Surrogate-model predictions for materials that may not exist (not calculations).

Q: What does ML-r2SCAN+rVV10 give for amorphous C68Al21Zn11 oxide (remark: a learned potential made the glass)?
A: The formation energy per atom is -2.35 eV atom⁻¹.

Task: estimate the ML-r2SCAN+rVV10 result for Se77Te18Ge5 glass (remark: a learned potential made the glass).
Answer: formation energy per atom 0.06 eV atom⁻¹

Task: estimate the ML-r2SCAN+rVV10 result for In2O3-doped ZnO glass (5.3 mol% In2O3) (remark: a learned potential made the glass).
Answer: formation energy per atom -1.55 eV atom⁻¹

Task: estimate the ML-r2SCAN+rVV10 result for Bi2O3-Ta2O5-WO3 glass (molar ratio 63.9:21.3:14.8) (remark: a learned potential made the glass).
Answer: formation energy per atom -1.94 eV atom⁻¹

Task: estimate the ML-r²SCAN result for non-crystalline Fe77B17Zr6 (remark: a learned potential made the glass).
Answer: formation energy per atom 0.02 eV atom⁻¹

Task: estimate the ML-r²SCAN result for non-crystalline Ni46W32Sr15P7 (remark: a learned potential made the glass).
Answer: formation energy per atom 0.08 eV atom⁻¹

Task: estimate the ML-r2SCAN+rVV10 result for amorphous Ni38Si33Zr29 oxide (remark: a learned potential made the glass).
Answer: formation energy per atom -2.86 eV atom⁻¹

Task: estimate the ML-r2SCAN+rVV10 result for SiO2-B2O3-Al2O3 glass (molar ratio 70.1:16.2:13.6) (remark: a learned potential made the glass).
Answer: formation energy per atom -2.89 eV atom⁻¹

Q: What does ML-r2SCAN+rVV10 give for amorphous Hf94Zr6 oxynitride with 38% N (remark: a learned potential made the glass)?
A: The formation energy per atom is -2.93 eV atom⁻¹.

Task: estimate the ML-r2SCAN+rVV10 result for Se74Mg23Ga3 glass (remark: a learned potential made the glass).
Answer: formation energy per atom -0.47 eV atom⁻¹

Q: What does ML-r2SCAN+rVV10 give for Ga2O3-SiO2 glass (molar ratio 52.7:47.3) (remark: a learned potential made the glass)?
A: The formation energy per atom is -2.30 eV atom⁻¹.

Task: estimate the ML-r2SCAN+rVV10 result for amorphous Si60Ca40 oxynitride with 50% N (remark: a learned potential made the glass).
Answer: formation energy per atom -2.21 eV atom⁻¹

Q: What does ML-r2SCAN+rVV10 give for Te56As37Se7 glass (remark: a learned potential made the glass)?
A: The formation energy per atom is 0.11 eV atom⁻¹.

Task: estimate the ML-r2SCAN+rVV10 result for GeO2/HfO2-doped ZrO2 glass (5 mol% GeO2 and 2 mol% HfO2) (remark: a learned potential made the glass).
Answer: formation energy per atom -3.58 eV atom⁻¹

Q: What does ML-r²SCAN give for non-crystalline Co65Fe23B12 (remark: a learned potential made the glass)?
A: The formation energy per atom is 0.05 eV atom⁻¹.

Q: What does ML-r2SCAN+rVV10 give for SiO2-GeO2 glass (31 mol% GeO2, balance SiO2) (remark: a learned potential made the glass)?
A: The formation energy per atom is -2.58 eV atom⁻¹.